Values estimated by a neural network for known or invented materials

[an ML model of the study of a defect (r2SCAN+rVV10, against HSE06's band edges)] CuSi2N3 in Cmc21, S on N's site (remark: further charges may be stable): defect formation energy for a midgap Fermi level, minimized over the allowed atomic chemical potentials = 3.17 eV
[ML-r2SCAN+rVV10 with HSE06 band edges] MgCd2ZnSe4 in I-4, No. 82, Br substituting for Se (Br_Se), in the growth that favours it most (remark: further charges may be stable): formation energy with the Fermi level at midgap = 0.02 eV
[an ML model of the study of a defect (r2SCAN, against HSE06's band edges, with one trapped carrier's self-interaction removed)] Cs2GeS3 in C2/m, interstitial Na (remark: further charges may be stable): defect formation energy for a midgap Fermi level, minimized over the allowed atomic chemical potentials = 0.64 eV
[ML-r2SCAN+rVV10 with HSE06 band edges] W2SiO6 in P-3m1, No. 164, Cl substituting for O (Cl_O), in the growth that favours it most (remark: further charges may be stable): formation energy with the Fermi level at midgap = 2.98 eV
[an ML model of the study of a defect (r2SCAN, against HSE06's band edges, with one trapped carrier's self-interaction removed)] B3TaO7 in Cmcm, Sr on B's site (remark: further charges may be stable): defect formation energy for a midgap Fermi level, minimized over the allowed atomic chemical potentials = 4.05 eV
[ML-r2SCAN+rVV10 with HSE06 band edges] Mo9W3Se8S16 in P2_1, No. 4, Mo monovacancy (V_Mo), in the growth that favours it most (remark: further charges may be stable): formation energy with the Fermi level at midgap = 3.82 eV
[an ML model of the study of a defect (r2SCAN, against HSE06's band edges)] Cu2ScSiS4 in Pc, No. 7, Sn substituting for S (Sn_S) (remark: further charges may be stable): defect formation energy for a midgap Fermi level, minimized over the allowed atomic chemical potentials = 2.59 eV
[ML-r2SCAN with HSE06 band edges] CaS3O10 in P2_1/c, No. 14, N substituting for O (N_O), in the growth that favours it most (remark: further charges may be stable): formation energy with the Fermi level at midgap = 1.81 eV
[ML-r2SCAN with HSE06 band edges] ScNb(BO3)2 in R-3, Mn on O's site, in the growth that favours it most (remark: further charges may be stable): formation energy with the Fermi level at midgap = 3.48 eV
[ML-r2SCAN with HSE06 band edges] rubidium hexafluorosilicate in P-3m1, No. 164, Rb monovacancy (V_Rb), in the growth that favours it most (remark: further charges may be stable): formation energy with the Fermi level at midgap = -1.26 eV
[ML-r2SCAN with HSE06 band edges] In5As3P2 in Cmc2_1, No. 36, As-on-In antisite (As_In), in the growth that favours it most (remark: further charges may be stable): formation energy with the Fermi level at midgap = 1.28 eV
[an ML model of the study of a defect (r2SCAN+rVV10, against HSE06's band edges)] MgZnSn2As4 in I-4, No. 82, Li substituting for Zn (Li_Zn) (remark: further charges may be stable): defect formation energy for a midgap Fermi level, minimized over the allowed atomic chemical potentials = 0.47 eV
[ML-r2SCAN with HSE06 band edges] Mg6SeO5 in C2/m, No. 12, Mg monovacancy (V_Mg), in the growth that favours it most (remark: further charges may be stable): formation energy with the Fermi level at midgap = 0.19 eV
[ML-r2SCAN with HSE06 band edges] rubidium tantalate in C2/m, No. 12, Ti substituting for Ta (Ti_Ta), in the growth that favours it most (remark: further charges may be stable): formation energy with the Fermi level at midgap = 0.21 eV
[ML-r2SCAN+rVV10 with HSE06 band edges] In2SnSe4 in Fd-3m, S on Se's site, in the growth that favours it most (remark: further charges may be stable): formation energy with the Fermi level at midgap = 0.11 eV
[ML-r2SCAN with HSE06 band edges] Bi14Mo5O36 in C2, No. 5, Na interstitial (Na_i), in the growth that favours it most (remark: further charges may be stable): formation energy with the Fermi level at midgap = 0.56 eV